PdCrO2 [R-3m]
functional: ML-r²SCAN
predicted Eg: 0.0 eV

spinel-type ZnAl₂O₄(001)–Be(0001) interface
functional: ML-r2SCAN+rVV10
remark: this method failed a lab check
work of interfacial separation per unit area: 0.8 J m⁻²

R-3m MgAl2Se4(0001) on R-3m CdCN2(11-20)
functional: ML-r2SCAN+rVV10 with HSE06 band edges
hole barrier from MgAl₂Se₄ into CdCN₂: -0.3 eV

rhombohedral Zr₄YN₂ [No. 166], neutral missing N atom, N-rich
functional: ML-r²SCAN
formation energy: 4.4 eV

single-layer α-In₂Se₃ (tetrahedral In down) contacted by NbN(100)
functional: ML-r2SCAN+rVV10
rigid work of separation: 1.5 J m⁻²

β-YF3-type YF₃(001)–AgMg(110) interface
functional: ML-r2SCAN+rVV10
remark: this method failed a lab check
work of interfacial separation per unit area: 0.9 J m⁻²

hexagonal AsNb₄S₈(0001) slab [No. 194]
functional: an ML model of the study of adsorption in HSE06 (starting from r2SCAN's structures)
adsorption energy E_ads of H at the HSE06 level: -0.5 eV

cubic IrRhHfMg(100) slab [No. 216]
functional: ML-r²SCAN
surface energy per unit area: 2.5 J m⁻²

cubic C(110) covered by cubic K₂Se(111), fit 2
functional: ML-r2SCAN+rVV10
remark: this method failed a lab check
interface separation energy: 0.4 J m⁻²

monoclinic MoTa₄Ti [No. 12], neutral missing Ta atom, Ta-rich
functional: ML-r²SCAN
formation energy: 3.2 eV

orthorhombic SnIr₂Li(010) slab [No. 59]
functional: ML-r²SCAN
WF: 4.2 eV

Lu₃Si₅ in contact with c-BN(110)
functional: ML-r²SCAN
γ_int: 2.8 J m⁻²